Predictions of a model fitted to DFT for materials that may not exist (not first-principles results):

| Formula | Symmetry | System | Method | Remark | Result |
|---|---|---|---|---|---|
| FrIrCl6 | No. 166 | - | ML-r2SCAN+rVV10 | - | formation energy -1.05 eV/atom |
| Ba3P4(010) (Fdd2) deposited on Pb2ZrTiO6(100) (I4mm) [perovskite (110)] | - | - | ML-r2SCAN+rVV10 with HSE06 band edges | - | ΔE_v (Ba3P4 relative to Pb2ZrTiO6) 2.22 eV |
| non-crystalline Al0.86Ba0.14O1.43 | - | - | ML-r2SCAN+rVV10 | a learned potential made the glass | mass density ρ_m 3.51 g/cc |
| Ba2Y3GeP3Se13 | P21/m | - | ML-r2SCAN+rVV10 | - | conduction-band effective mass 1.02 m0 |
| junction between Ga0.625Al0.375P and GaP0.1875As0.8125, (001) orientation, at the in-plane lattice constant of GaAs0.1875P0.8125 | - | - | ML-HSE06 with spin–orbit coupling | this method failed a lab check | ΔE_c (GaAs0.8125P0.1875 relative to Al0.375Ga0.625P) 0.24 eV |
| Zn2Ge3O8 | No. 15 | - | ML-r²SCAN | - | optical dielectric constant calculated with r2SCAN 3.71 |
| Mg3RhIn | No. 63 | - | ML-r²SCAN | - | bare plasma frequency ω_pl 4.54 eV |
| SnGeO2 | No. 160 | As-on-O substitution (As(O)) | ML-r2SCAN+rVV10 with HSE06 band edges | further charges may be stable | trap level E_t − E_v (0/−) 0.42 eV |
| Sc2Sn3Te6 | No. 12 | (20-1)-oriented surface | ML-r2SCAN+rVV10 | - | surface energy per unit area 0.33 J/m² |
| film of Fe3Si(100) (Fm-3m) on Ca2Ge(001) (Pnma) | - | - | ML-r2SCAN+rVV10 with HSE06 band edges | this method failed a lab check | n-type barrier height 0.61 eV |
| Sc15Cr6Si14 | No. 139 | (116)-oriented surface | ML-r2SCAN+D4 | - | vacuum work function 3.82 eV |
| Ag2CdSiTeSe3 | Cm | N on Te's site | ML-r2SCAN+rVV10 with HSE06 band edges | further charges may be stable | trap level E_t − E_v (0/−) 0.03 eV |
| junction between Ga0.25In0.75As and In0.875Al0.125As0.3125P0.6875, (001) orientation, at the in-plane lattice constant of In0.625Ga0.375As | - | - | ML-HSE06 with spin–orbit coupling | this method failed a lab check | ΔE_v (In0.75Ga0.25As relative to In0.875Al0.125As0.3125P0.6875) 0.36 eV |
| Rb4Y3PuO8 | R-3m | Ba on Rb's site, in the growth that favours it most | ML-r2SCAN with HSE06 band edges | further charges may be stable | defect formation energy with E_F halfway between the VBM and CBM 0.47 eV |
| Mg3Ga14C6N8 | No. 147 | (0001)-oriented surface | ML-r²SCAN | - | VBM depth below vacuum 4.08 eV |
| SrGeN2 | No. 33 | - | ML-r2SCAN+rVV10 | - | isotope-pure κ_ph at T = 300 K, averaged over directions (BTE, r2SCAN) 4.6 W/m·K |